holmium oxychloride in P2/c was studied in ML-r2SCAN+U, where its static dielectric constant κ equals 10. Within ML-r2SCAN+rVV10 and HSE06, GdSeI in Pmmn is found to have a static dielectric constant κ of 10. Ba2 Hf4 La1 O12 Tl1 in Pm was studied in ML-DFT (r2SCAN), where its static dielectric constant κ equals 50. Within ML-r2SCAN and r2SCAN+rVV10, As3 Bi1 S1 Te8 Y2 in Pnna is found to have a static dielectric constant κ of 48.